Machine-learning estimates, not calculations

compound & method & remark & work of separation (WoS) [J/m2] \\
\hline
orthorhombic KO(110) deposited on zircon-type YVO4(100) & ML-estimated r2SCAN+rVV10 & - & 0.96 \\
tetragonal Y2BiO2(103) deposited on tetragonal Si3Ge(210) [diamond structure (310)] & ML-estimated r2SCAN+rVV10 & this method failed a lab check: work of separation & 1.36 \\
hexagonal Pt2B(0001) deposited on rhombohedral LiTaO3(11-20) & ML-estimated r2SCAN+rVV10 & this method failed a lab check: work of separation & 1.23 \\
monoclinic Nb6C5(110) deposited on cubic YbHg(110) & ML-estimated r2SCAN+rVV10 & - & 2.51 \\
rock-salt LaBi(100) deposited on rhombohedral BaSnF6(11-20) & ML-estimated r2SCAN+rVV10 & this method failed a lab check: work of separation & 0.64 \\
cubic Ta3Al2C(110) deposited on cubic Cs2PtCl6(110) & ML-estimated r2SCAN+rVV10 & this method failed a lab check: work of separation & 1.6 \\
cubic NdB6(111) deposited on rhombohedral Ba3Nb2O8(0001) & ML-estimated r2SCAN+rVV10 & this method failed a lab check: work of separation & 0.83 \\
cubic AlP(110) deposited on tetragonal ZnGeAs2(100) & ML-estimated r2SCAN+rVV10 & - & 1.19 \\